Machine-learning estimates, not calculations

baddeleyite-type HfO2, S_O substitutional defect next to Y occupying one Hf site | estimated HSE06 (remark: shallow levels aren't counted) | -1/-2 ionization level above the VBM: 5.67 eV